All values below are estimates from a machine-learned model of what the named method would give, not calculations or measurements. Some random noise has been added.

Density functional theory with ML-estimated HSE06 puts the defect-defect binding energy for the first-neighbour pair formed by the Mg_Si substitutional defect and interstitial Na in SiGe, ordered as zinc blende (the real alloy is random) (remark: all defects neutral) at 1.7 eV.
The neutral binding energy (referenced to the two isolated neutral defects, positive if pairing is favoured) that ML-estimated HSE06 assigns to a single Ba atom replacing Si and substitutional B on the Si site side by side in silicon is about 1.2 eV.
For the pair binding energy for Y occupying one Si site and a single Ni atom replacing Si in adjacent positions in the Si lattice (remark: all defects neutral), the ML-estimated HSE06 value is about 1.9 eV.
Result for the F interstitial directly beside substitutional Br on the O site in litharge-type SnO (remark: all defects neutral), ML-estimated HSE06 level, binding energy: 0.7 eV.
With exchange and correlation described by ML-estimated r2SCAN, the film-substrate work of separation (including relaxation, with the impurity remaining on the surface where it is more stable) for Sc2O3(110) (bixbyite structure) coated with Ta(110), with 4.4e14 Zr atoms per square centimetre at the boundary (remark: not checked against measurements) is 1.9 J/m2.
The short answer is that the ML-estimated r2SCAN+rVV10 relaxed interfacial work of separation for the interface between Al(111) and rock salt-type HfC(110) containing F impurities at 7.1e14 cm⁻² (remark: this method has passed no lab check, and failed one on pairs that react) is 2.7 J/m².
Question: For the nearest-neighbour pair of Sb at a site normally held by Ge and H on the Si sublattice in SiGe (F-43m) (remark: all defects neutral), what is the pair binding energy in ML-estimated HSE06? Answer: about 1.7 eV.
With ML-estimated HSE06, the defect-pair binding energy for Ge with Zr occupying one Ge site sitting right next to Zn at a site normally held by Ge (remark: all defects neutral) is 0.8 eV.
Estimated defect binding energy (pair and separate parts all uncharged, positive means bound) for Au substituting for Al directly beside the C_N substitutional defect in wurtzite AlN (ML-estimated HSE06): 2.39 eV.
When the interface between Mo(110) and Mo2N(001) (anti-anatase structure) containing 0.62 ML of Cl (remark: this method has passed no lab check, and failed one on pairs that react) is treated with ML-estimated r2SCAN+rVV10, the interfacial work of separation (both surfaces relaxed, impurity retained by the one that binds it more strongly) is 0.9 J/m2.
The ML-estimated r2SCAN+rVV10 prediction for the relaxed work of separation (cost per unit area of detaching the film, with the impurity on the more favourable face) of Ni(111) on orthorhombic perovskite-type LaInO3(100) with H at an areal density of 2.1 nm^-2 where the two meet (remark: this method failed a lab check: a work of adhesion's change between two substrates) is about 1.7 J/m².
Using ML-estimated HSE06, we find that the binding energy (separated minus paired, all defects neutral) for the Sr-on-Hf substitution paired with a single Co atom replacing Hf at nearest-neighbour distance in monoclinic HfO2 is about 0.4 eV.
The ML-estimated HSE06 defect-pair binding energy for interstitial H and one Li atom in an interstitial position side by side in InP (F-43m) (remark: all defects neutral) is 1.06 eV.
Evaluating the stepwise interstitial binding energy for the complex formed when the Ru interstitial joins a vacant site bordered by one Zn in substitutional positions in germanium (remark: all defects neutral) with ML-estimated HSE06 gives 3.7 eV.
With ML-estimated HSE06, the neutral-pair binding energy (positive when the pair is more stable than its separate neutral parts) for Re occupying one W site next to substitutional Pd on the W site in bulk 2H-WS2 is about 0.8 eV.
The entry for S at an interstitial site and one N atom in place of a host Sb atom on neighbouring sites in GaSb records the ML-estimated HSE06 pair stabilization energy (energy saved by combining two neutral defects into a neutral complex) as 1.68 eV.
Checked the ML-estimated HSE06 interstitial detachment energy (cost of moving the added interstitial far from the cluster, all species neutral) for the defect in germanium made by adding an extra Hf atom between lattice sites to the vacancy-centred BV cluster and got 4.50 eV.
